Within an ML model of a dielectric-dependent hybrid + spin-orbit coupling, the PbZrO<sub>3</sub>/La<sub>0.5</sub>Y<sub>0.5</sub>Sc<sub>0.5</sub>Ga<sub>0.5</sub>O<sub>3</sub> heterojunction, (001) orientation, at the in-plane lattice constant of CaHfO<sub>3</sub> (remark: this method failed a lab check) is found to have an electron barrier from the first layer into the second of 2.52 eV.
Within ML-r²SCAN+rVV10, amorphous Li15Sb14Ga71 (remark: a learned potential made the glass) is found to have a Young's modulus of 60 GPa.
Within ML-HSE06 + spin-orbit coupling, the Mn/Hg<sub>x</sub>Zn<sub>1−x</sub>Se (x = 0.1875) heterojunction, (001) orientation, at the in-plane lattice constant of Ge (remark: this method failed a lab check) is found to have a hole barrier from the first layer into the second of -0.01 eV.
Si on V's site in AlV4In3O16 (I-4) was studied in ML-r²SCAN with HSE06 band edges (remark: further charges may be stable), where its transition level above valence band (0/-1) equals 1.19 eV.